Q: What does ML-HSE06 with spin–orbit coupling give for the InAlP (In fraction 0.25)–InGaAs (In fraction 0.3125) heterointerface, (001) orientation, at the in-plane lattice constant of InP (remark: this method failed a lab check)?
A: The conduction band offset Ec(In0.3125Ga0.6875As) − Ec(In0.25Al0.75P) is -0.42 eV.

Q: What does ML-HSE06 with spin–orbit coupling give for the InGaAs (In fraction 0.625)–GaAs heterointerface, (110) orientation, at the in-plane lattice constant of AlP0.3125Sb0.6875 (remark: this method failed a lab check)?
A: The conduction band offset Ec(GaAs) − Ec(In0.625Ga0.375As) is 0.05 eV.